Task: estimate the ML model of the study of adsorption in HSE06+D4 (starting from r2SCAN+rVV10's structures) result for the Hg2CdS3 (100) surface in Cmc2_1.
Answer: adsorption energy of S by HSE06+D4 1.01 eV

Q: What does ML-RPBE give for the ZrTiC2 (10-14) surface in R-3m?
A: The adsorption energy of H by RPBE is -0.57 eV.

Q: What does ML-r2SCAN meta-GGA give for the (201) surface of Hf3MoCu2 in Cmmm?
A: The adsorption energy of HCOO by r2SCAN is -3.81 eV.

Task: estimate the ML model of the study of adsorption in HSE06 (starting from r2SCAN's structures) result for the Cr2SO6 (101) surface in P4_2/mnm.
Answer: adsorption energy of O by HSE06 2.32 eV

Q: What does an ML model of the study of adsorption in HSE06+D4 (starting from r2SCAN+rVV10's structures) give for the (103) surface of La3Nb2N6 in I4/mmm?
A: The adsorption energy of O by HSE06+D4 is -2.72 eV.

Q: What does ML-RPBE give for the Al2MgNi2 (201) surface in P4/mbm?
A: The adsorption energy of H by RPBE is -0.37 eV.

Q: What does ML-RPBE give for the CaCd2Bi2 (0001) surface in P-3m1?
A: The adsorption energy of H by RPBE is 0.86 eV.

Q: What does ML-RPBE give for the Y8CN3S4 (10-14) surface in R-3m?
A: The adsorption energy of C by RPBE is 2.60 eV.

Task: estimate the ML-RPBE result for the CrIr4Ga3 (001) surface in P4/mmm.
Answer: adsorption energy of H by RPBE -0.45 eV

Q: What does ML-r2SCAN meta-GGA give for the ScPd2 (013) surface in Fddd?
A: The adsorption energy of H2O by r2SCAN is -0.93 eV.

Q: What does an ML model of the study of adsorption in HSE06+D4 (starting from r2SCAN's structures) give for the CaThAs2 (10-14) surface in R-3m?
A: The adsorption energy of H by HSE06+D4 is 0.53 eV.

Q: What does ML-RPBE give for the YFe4B2 (010) surface in Cmmm?
A: The adsorption energy of H by RPBE is -0.54 eV.